Values estimated by a neural network for materials that may not exist (not first-principles results):

Task: estimate the ML-r2SCAN+rVV10 result for amorphous Sb33Ga20Hf47 (remark: a learned potential made the glass).
Answer: formation energy -0.3 eV/atom

Task: estimate the ML-r2SCAN+rVV10 result for non-crystalline Si56Al44 (mass density 2.310 g cm⁻³) (remark: a learned potential made the glass).
Answer: formation energy 0.2 eV/atom

Task: estimate the ML-r2SCAN+rVV10 result for amorphous Sn70As30 oxide (remark: a learned potential made the glass).
Answer: formation energy -1.7 eV/atom

Q: What does ML-r2SCAN+rVV10 give for non-crystalline SiO2-P2O5-B2O3 (molar ratio 66.7:21.3:12) (remark: a learned potential made the glass)?
A: The formation energy is -2.7 eV/atom.

Q: What does ML-r2SCAN+rVV10 give for non-crystalline Al2O3-Y2O3-TiO2 (molar ratio 36.3:25:38.7) (remark: a learned potential made the glass)?
A: The formation energy is -3.5 eV/atom.

Q: What does ML-r2SCAN+rVV10 give for non-crystalline HfO2-TiO2-Al2O3 (molar ratio 73.3:22:4.7) (remark: a learned potential made the glass)?
A: The formation energy is -3.6 eV/atom.

Q: What does ML-r2SCAN+rVV10 give for non-crystalline Si52W48 (mass density 2.608 g cm⁻³) (remark: a learned potential made the glass)?
A: The formation energy is 0.3 eV/atom.

Q: What does ML-r2SCAN+rVV10 give for amorphous Ti52Co33Ge15 oxide (remark: a learned potential made the glass)?
A: The formation energy is -2.6 eV/atom.

Q: What does ML-r2SCAN+rVV10 give for non-crystalline Zr52B48 (mass density 2.513 g cm⁻³) (remark: a learned potential made the glass)?
A: The formation energy is -0.3 eV/atom.

Task: estimate the ML-r2SCAN result for non-crystalline Co43B42Zr15 (remark: a learned potential made the glass).
Answer: formation energy -0.2 eV/atom

Q: What does ML-r2SCAN+rVV10 give for non-crystalline B2O3-GeO2-MgO (molar ratio 29:45.2:25.8) (remark: a learned potential made the glass)?
A: The formation energy is -2.3 eV/atom.

Task: estimate the ML-r2SCAN+rVV10 result for amorphous Si33Ta28Zr21Te18 oxide (remark: a learned potential made the glass).
Answer: formation energy -2.8 eV/atom